Estimated by a model fitted to DFT

ML-estimated r2SCAN+rVV10 gives SrHg (111) deposited on TbAs (100) a work per unit area to separate the interface into two free surfaces of 1.19 J/m2.